I-42d CuGaTe2(110) on P63/mmc WS2(0001); ML-r²SCAN+rVV10 (remark: this method failed a lab check); work of separation: 0.23 J/m²
cubic TiN(100) on hexagonal InN(11$\bar{2}$0), fit 2; ML-r²SCAN+rVV10 (remark: this method failed a lab check); work of separation: 1.73 J/m²
Pnma HfSi(210) on I-42d AgAlSe2(103); ML-r²SCAN+rVV10 (remark: this method failed a lab check); work of separation: 1.35 J/m²
Pm-3m ZrRh3(100) on F-43m GaSb(100); ML-r²SCAN+rVV10 (remark: this method failed a lab check); work of separation: 3.53 J/m²
palmierite-type Ba$_3$P$_2$O$_8$(0001) on monoclinic Ca$_3$V$_2$O$_8$(100); ML-r²SCAN+rVV10 (remark: this method failed a lab check); work of separation: 0.78 J/m²
tetragonal HfO$_2$(101) on trigonal CaZn$_2$As$_2$(0001); ML-r²SCAN+rVV10 (remark: this method failed a lab check); work of separation: 0.76 J/m²
NbAu₂(101̄0) on a RbLaS₂(101̄4) substrate; ML-r²SCAN+rVV10 (remark: this method failed a lab check); work of separation: 1.50 J/m²
cubic PtSn$_2$(111) on rock-salt PaAs(100); ML-r²SCAN+rVV10 (remark: this method failed a lab check); work of separation: 1.31 J/m²
monoclinic Pd$_7$Se$_2$(100) on trigonal HfS$_2$(0001); ML-r²SCAN+rVV10 (remark: this method failed a lab check); work of separation: 0.97 J/m²
cubic LiBr(110) on orthorhombic Sr$_3$P$_4$(100), fit 2; ML-r²SCAN+rVV10 (remark: this method failed a lab check); work of separation: 0.54 J/m²
P-3m1 Ni2In3(10-10) on R-3c In5Cl9(01-12); ML-r²SCAN+rVV10 (remark: this method failed a lab check); work of separation: 0.58 J/m²
η′-Cu$_6$Sn$_5$(100) on tetragonal ZrO$_2$(001); ML-r²SCAN+rVV10 (remark: this method failed a lab check); work of separation: 0.65 J/m²
fcc Au(111) on α-Al(100), fit 3; ML-r²SCAN+rVV10 (remark: this method failed a lab check); work of separation: 2.79 J/m²
hexagonal Ba$_4$Ta$_2$O$_9$(0001) on trigonal SrMg$_2$As$_2$(0001), fit 2; ML-r²SCAN+rVV10 (remark: this method failed a lab check); work of separation: 0.80 J/m²
R-3m CuGaO2(01-12) on Pm-3m NdCd(100); ML-r²SCAN+rVV10 (remark: this method failed a lab check); work of separation: 2.27 J/m²
cubic VN(100) on orthorhombic Sr$_2$PdO$_3$(101); ML-r²SCAN+rVV10 (remark: this method failed a lab check); work of separation: 0.89 J/m²
orthorhombic KO(110) on hexagonal Hf$_3$Al$_3$C$_5$(0001); ML-r²SCAN+rVV10 (remark: this method failed a lab check); work of separation: 2.15 J/m²
R-3m CuRhO2(11-20) on Cm ScAl3N4(010) [wurtzite (11-20)]; ML-r²SCAN+rVV10 (remark: this method failed a lab check); work of separation: 2.56 J/m²
trigonal TiS$_2$(0001) on tetragonal CaMoO$_4$(001); ML-r²SCAN+rVV10 (remark: this method failed a lab check); work of separation: 0.32 J/m²
cubic HoTl(110) on tetragonal WB(001); ML-r²SCAN+rVV10 (remark: this method failed a lab check); work of separation: 2.95 J/m²
tetragonal ZrSiS(001) on tetragonal CuInS$_2$(110); ML-r²SCAN+rVV10 (remark: this method failed a lab check); work of separation: 0.36 J/m²
orthorhombic Ag$_3$PSe$_4$(110) on monoclinic ZrSe$_3$(001); ML-r²SCAN+rVV10 (remark: this method failed a lab check); work of separation: 0.27 J/m²
monoclinic Y$_2$GeO$_5$(10$\bar{1}$) on tetragonal KAlF$_4$(001); ML-r²SCAN+rVV10 (remark: this method failed a lab check); work of separation: 0.42 J/m²
Fm-3m Li3Sb(110) on R-3m CuGaO2(01-12); ML-r²SCAN+rVV10 (remark: this method failed a lab check); work of separation: 0.97 J/m²
cubic ErSb(100) on α-SrTa$_2$O$_6$(100); ML-r²SCAN+rVV10 (remark: this method failed a lab check); work of separation: 0.85 J/m²
cubic RbCl(100) on orthorhombic ZnGeN$_2$(100); ML-r²SCAN+rVV10 (remark: this method failed a lab check); work of separation: 0.54 J/m²
tetragonal Cu$_2$HgGeS$_4$(110) on trigonal La$_2$O$_3$(01$\bar{1}$1), fit 3; ML-r²SCAN+rVV10 (remark: this method failed a lab check); work of separation: 0.79 J/m²
cubic LuRh$_2$(110) on tetragonal CoGa$_3$(001); ML-r²SCAN+rVV10 (remark: this method failed a lab check); work of separation: 3.93 J/m²
Im-3m Na(100) on R-3c Al2O3(01-12); ML-r²SCAN+rVV10 (remark: this method failed a lab check); work of separation: 0.63 J/m²
cubic ZrO$_2$(110) on cubic Rb$_2$O(110); ML-r²SCAN+rVV10 (remark: this method failed a lab check); work of separation: 1.79 J/m²
hexagonal ZnO(10$\bar{1}$0) on cubic Si(111), fit 3; ML-r²SCAN+rVV10 (remark: this method failed a lab check); work of separation: 2.30 J/m²
hexagonal NiSb(10$\bar{1}$0) on L12 CuAu$_3$(111); ML-r²SCAN+rVV10 (remark: this method failed a lab check); work of separation: 1.65 J/m²